Estimated by a model fitted to DFT

At the estimated r2SCAN+rVV10 level, ZrMo2(110) [Fd-3m] on top of ZnGeN2(010) [Pna21] (remark: this method failed a lab check: work of separation) shows an ideal work of separation (W_sep) of 3.41 J m-2.

According to estimated r2SCAN+rVV10, W(110) [Im-3m] on top of As2Te3(201) [C2/m] (remark: this method failed a lab check: work of separation) has an ideal work of separation (W_sep) of 2.7 J m-2.